Output of a DFT surrogate for known or invented materials (not first-principles results).

- orthorhombic Ba2 Cu1 Se3 (Immm, no. 71), barium vacancy hopping, ion charge: 2, path: the easiest: ML-r²SCAN on a learned potential's paths migration barrier 1.05 eV